crystal, symmetry, system, functional, remark, "defect's formation energy in mid-gap, under the growth that favours it [eV]"
tetragonal Cu2HgSnS4, I-42m, H in an interstitial position, "an ML model of the study of a defect (r2SCAN, against HSE06's band edges)", further charges may be stable, 1.14